# Values estimated by a neural network for known or invented materials

Zn0.25Mg0.75S0.9375Se0.0625–Ga0.1875In0.8125P heterointerface, (001) orientation, at the in-plane lattice constant of InP
functional: ML-HSE06 with spin–orbit coupling
remark: this method failed a lab check
hole barrier from the first layer into the second: -1.4 eV

In0.8125Ga0.1875As0.1875P0.8125/Al0.1875Ga0.8125As0.625P0.375 on AlAs0.875Sb0.125(001)
functional: ML-HSE06 with spin–orbit coupling
remark: this method failed a lab check
hole barrier from the first layer into the second: -0.1 eV